ML-r²SCAN predicts that Si₂AuN (P4/mmm) has an ε″ (interband, 1.25 eV) of 13.
ML-r2SCAN+rVV10 with HSE06 band edges gives the trigonal ZrS₂ (0001)/cubic Ge (111) interface, coincidence cell 3 a conduction band offset Ec(ZrS₂) − Ec(Ge) of 0.0 eV.
ML-r²SCAN gives MnO(SeO₄) (P1̄) (T = 300 K) a CV of 2.5 MJ/(m³ K).
ML-r²SCAN predicts that SrSn₄Se₆ (P1) has a F_vib(100 K) of 11 meV atom⁻¹.